# Estimates from a network trained on simulations for known or invented materials (not first-principles results)

[ML-DFT-r2SCAN] YPt₂ (Fd-3m, cubic): g(E_F) = 0.467 per eV per atom
[ML-DFT-r2SCAN] Zr6Zn7 (R-3m): g(E_F) = 0.573 per eV per atom
[ML-r2SCAN+rVV10] Y₁₈PoSb₃As₉S₇ (C2/m, monoclinic): g(E_F) = 0.252 per eV per atom
[ML-r2SCAN+rVV10] CaCrMg (P4/nmm): g(E_F) = 0.464 per eV per atom
[ML-DFT-r2SCAN] Mn₉Ge₃Pt₈ (P2₁, monoclinic): g(E_F) = 0.297 per eV per atom
[ML-DFT-r2SCAN] Zr₂NiS (Amm2, orthorhombic): g(E_F) = 0.596 per eV per atom
[ML-r2SCAN+rVV10] La2ScSb2 (P-4m2): g(E_F) = 0.76 per eV per atom
[ML-r2SCAN+rVV10] InTeS (Cmcm): g(E_F) = 0.173 per eV per atom
[ML-DFT-r2SCAN] Sc5Sn3P (P63/mcm): g(E_F) = 0.382 per eV per atom
[ML-DFT-r2SCAN] Sr₃Mg₆Ga₃SiPtAu₃ (P3m1, trigonal): g(E_F) = 0.423 per eV per atom
[ML-DFT-r2SCAN] CrCu3B2 (Fmm2): g(E_F) = 0.295 per eV per atom
[ML-DFT-r2SCAN] Nb₂Ga₂Al (Cmmm, orthorhombic): g(E_F) = 0.430 per eV per atom
[ML-DFT-r2SCAN] Nb₁₅Ru (Pm-3m, cubic): g(E_F) = 1.19 per eV per atom
[ML-DFT-r2SCAN] Ti₈CrCu₃ (P4/mmm, tetragonal): g(E_F) = 0.652 per eV per atom
[ML-DFT-r2SCAN] Pu₁₂Mn₁₂Ga₈Ge₃P (Cmmm, orthorhombic): g(E_F) = 0.76 per eV per atom
[ML-DFT-r2SCAN] LaMgSiF (P4/nmm, tetragonal): g(E_F) = 0.118 per eV per atom
[ML-DFT-r2SCAN] Mg₄Ag₃Al₄ (C2/m, monoclinic): g(E_F) = 0.291 per eV per atom
[ML-DFT-r2SCAN] Bi8NiZn2 (C2/m): g(E_F) = 0.428 per eV per atom
[ML-r2SCAN+rVV10] Sr₂InRhMn (Cm, monoclinic): g(E_F) = 0.555 per eV per atom
[ML-DFT-r2SCAN] Ni₂IrAg₄ (P4/mbm, tetragonal): g(E_F) = 0.600 per eV per atom
[ML-r2SCAN+rVV10] La₈Sb₃Te₄Se (P1, triclinic): g(E_F) = 0.486 per eV per atom
[ML-DFT-r2SCAN] Yb2Ni21Ti6 (Fm-3m): g(E_F) = 0.79 per eV per atom
[ML-DFT-r2SCAN] HfMg₂Fe₃ (Cmcm, orthorhombic): g(E_F) = 0.567 per eV per atom
[ML-DFT-r2SCAN] Cu₂MoCl₆ (C2/m, monoclinic): g(E_F) = 0.315 per eV per atom
[ML-DFT-r2SCAN] BaRh₃In₂ (P6/mmm, hexagonal): g(E_F) = 0.479 per eV per atom
[ML-DFT-r2SCAN] YAu₄Ge (P6/mmm, hexagonal): g(E_F) = 0.387 per eV per atom
[ML-DFT-r2SCAN] BaLa₂As₂P (Cmcm, orthorhombic): g(E_F) = 0.648 per eV per atom
[ML-DFT-r2SCAN] Y₂Si₅Ni₄PtRh₃ (I-42m, tetragonal): g(E_F) = 0.446 per eV per atom
[ML-DFT-r2SCAN] Ti₅GaTe₂ (I4/mcm, tetragonal): g(E_F) = 0.661 per eV per atom
[ML-DFT-r2SCAN] Ca₆MgLa₂ (Immm, orthorhombic): g(E_F) = 0.88 per eV per atom
[ML-DFT-r2SCAN] Y₂Sr₄RhGe₃ (P-4m2, tetragonal): g(E_F) = 0.361 per eV per atom
[ML-DFT-r2SCAN] Y₂Al₃Ge₅ (P6₃22, hexagonal): g(E_F) = 0.274 per eV per atom